ML-estimated work function Φ of CrAsS4 at 300 K: 5.23 electron volts